# Learned estimates of DFT results for known or invented materials (not first-principles results)

When Cl2Sr (I4/mcm, no. 140) (at 300 K) is calculated with ML-r²SCAN+rVV10, the lattice thermal conductivity in 100 nm grains is 1.74 W/(m K).